- Al(111) on LaPO4(010) (monazite structure): ML-r²SCAN+rVV10 with HSE06 band edges n-SBH 2.75 eV
- Y(0001) on top of LiGaO2(100): ML-r²SCAN+rVV10 with HSE06 band edges n-SBH 0.65 eV
- Pt(111) on top of BeO(10−10): ML-r²SCAN+rVV10 with HSE06 band edges n-SBH 6.16 eV
- Ni(111) on top of NaTaO3(001): ML-r²SCAN+rVV10 with HSE06 band edges n-SBH 0.38 eV
- Li(110) on top of YOF(0001): ML-r²SCAN+rVV10 with HSE06 band edges n-SBH 1.20 eV
- NiAl(110) on top of La2SiO5(−101): ML-r²SCAN+rVV10 with HSE06 band edges n-SBH 2.58 eV
- Bi(0001) on SrHfO3(001) (orthorhombic perovskite structure): ML-r²SCAN+rVV10 with HSE06 band edges n-SBH 2.53 eV
- Au(111) on top of SnO(001): ML-r²SCAN+rVV10 with HSE06 band edges n-SBH -0.30 eV
- CuZn(110) on top of rutile-type TiO2(110): ML-r²SCAN+rVV10 with HSE06 band edges n-SBH 0.45 eV
- K(110) on top of ZnTiO3(0001): ML-r²SCAN+rVV10 with HSE06 band edges n-SBH 0.74 eV
- Ti(0001) on top of rutile-type TiO2(101): ML-r²SCAN+rVV10 with HSE06 band edges n-SBH 0.38 eV
- Cd(0001) on top of CdF2(110): ML-r²SCAN+rVV10 with HSE06 band edges n-SBH 0.47 eV
- Ni(001) on top of BaO-ended BaSnO3(001): ML-r²SCAN+rVV10 with HSE06 band edges n-SBH -0.28 eV
- Be(0001) on LaScO3(100) (orthorhombic perovskite structure): ML-r²SCAN+rVV10 with HSE06 band edges n-SBH 2.04 eV
- Au(111) on top of Li2O(111): ML-r²SCAN+rVV10 with HSE06 band edges n-SBH 5.43 eV
- W(110) on top of MgTiO3(10−14): ML-r²SCAN+rVV10 with HSE06 band edges n-SBH 0.95 eV
- Au(001) on top of ScN(001): ML-r²SCAN+rVV10 with HSE06 band edges n-SBH 0.15 eV
- Pd(111) on top of TiO2-ended BaTiO3(001): ML-r²SCAN+rVV10 with HSE06 band edges n-SBH 0.47 eV
- Al(001) on top of NaCl(110): ML-r²SCAN+rVV10 with HSE06 band edges n-SBH 2.66 eV
- NiAl(110) on top of MgO(110): ML-r²SCAN+rVV10 with HSE06 band edges n-SBH 2.76 eV
- Cu(111) on top of YF3(010): ML-r²SCAN+rVV10 with HSE06 band edges n-SBH 3.97 eV
- In(101) on top of TiO2-ended SrTiO3(001): ML-r²SCAN+rVV10 with HSE06 band edges n-SBH 0.10 eV
- Cd(0001) on BeO(11−20) (wurtzite structure): ML-r²SCAN+rVV10 with HSE06 band edges n-SBH 4.54 eV
- Re(0001) on top of Si2N2O(110): ML-r²SCAN+rVV10 with HSE06 band edges n-SBH 4.09 eV